Approximate values from a learned model for real and hypothetical materials

1. Sn contact on AlN(000-1): ML-r2SCAN meta-GGA interfacial energy σ 1.82 J/m2
2. a-Ti18.7Ta7.8Nb4.7O68.8: ML-r2SCAN with HSE06's shift (remark: a learned potential made the glass; this method failed a lab check) predicted Tauc gap 4.12 eV
3. CaNiRhAs2 (I-4m2): ML-r2SCAN meta-GGA plasma frequency 3.93 eV
4. LaSi contact on c-BN(001): ML-r2SCAN meta-GGA interfacial energy σ 3.00 J/m2
5. amorphous Al2O3–Mn3Pt interface: ML-r2SCAN meta-GGA (remark: a learned potential made the glass; this method failed a lab check) EWF 4.56 eV
6. Sr2Au4InNi3 (P-4m2): ML-r2SCAN meta-GGA E_form -0.33 eV per atom
7. In0.125Al0.875As0.25Sb0.75/In0.25Al0.75As interface on GaAs(001): ML-HSE06 with spin–orbit coupling (remark: this method failed a lab check) hole barrier from In0.125Al0.875As0.25Sb0.75 into In0.25Al0.75As 0.95 eV
8. amorphous Ba0.7Al0.3S1.15 on 4H-SiC: ML-r2SCAN with hybrid band edges (remark: a learned potential made the glass; this method failed a lab check) conduction band discontinuity (Ba0.7Al0.3S1.15 minus 4H-SiC) 0.39 eV
9. MoSSe monolayer (Se side down) contacted by Ru(0001): ML-r2SCAN+rVV10 with HSE06 band edges (remark: this method failed a lab check) electron barrier height 0.93 eV
10. amorphous Y42La38Ta11Zr9 oxide: ML-r2SCAN+rVV10 (remark: a learned potential made the glass) density (d) 6.03 g/cm³
11. amorphous SiO2/HfO2 with an oxide layer of 50% Ce and 50% Tm: ML-r2SCAN meta-GGA (remark: a learned potential made the glass; this method failed a lab check; the HfO2 is largely crystalline) threshold voltage shift ΔVth -0.381 V
12. Pb2Sn(SO3)4 (P2_1/c): ML-HSE06 hybrid DFT predicted band gap 4.60 eV
13. K3Ac3NpS8 (R-3m): ML-HSE06 hybrid DFT optical permittivity ε_opt 4.01
14. rhombohedral RbTbSe2(10-14) covered by cubic SrSe(100), coincidence cell 2: ML-r2SCAN+rVV10 with HSE06 band edges (remark: 4f levels left out) hole barrier from SrSe into RbTbSe2 -0.16 eV
15. RaAl2Si2O8 (C2/c), (11-1) surface, from the bulk band edges: ML-HSE06 hybrid DFT ionization potential 8.15 eV
16. Hg0.625Cd0.375Te/Zn0.375Cd0.625Te interface on Hg0.6875Cd0.3125Se(001): ML-HSE06 with spin–orbit coupling (remark: this method failed a lab check) electron barrier from Hg0.625Cd0.375Te into Zn0.375Cd0.625Te 0.91 eV
17. Sc3MgZn2 (P4/mmm): ML-r2SCAN meta-GGA plasma frequency 3.48 eV
18. amorphous germanium-silicon-arsenic-antimony-selenium (12 at.% Ge, 13 at.% Si, 8 at.% As, 59 at.% Sb and 8 at.% Se): an ML model of a learned potential mass per unit volume 5.32 g/cm³
19. C6H16Ag2Br4N2 (P2_1/c), (121) surface: ML-r2SCAN+rVV10 surface energy σ 0.20 J/m2
20. Al(111) on top of C(001) (diamond structure): ML-r2SCAN+rVV10 (remark: this method failed a lab check) work of separation (WoS) 3.07 J/m2
21. GeSe2(010) [Ibam] covered by monazite NdPO4(011): ML-r2SCAN+rVV10 with HSE06 band edges (remark: 4f levels left out) hole barrier from NdPO4 into GeSe2 -1.85 eV
22. Sr6CaGeO2 (Cmcm), (121) surface: ML-RPBE energy of nitrogen adsorption with the revised Perdew–Burke–Ernzerhof (RPBE) functional -0.85 eV
23. Ti (P6_3/mmc), dilute-limit Si incorporation: ML-r2SCAN meta-GGA dissolution energy from the elemental solute -1.37 eV
24. Si0.34375Ge0.65625/Si0.4375Ge0.5625 interface on In0.125Ga0.875P(110): ML-HSE06 with spin–orbit coupling (remark: this method failed a lab check) electron barrier from Si0.34375Ge0.65625 into Si0.4375Ge0.5625 -0.04 eV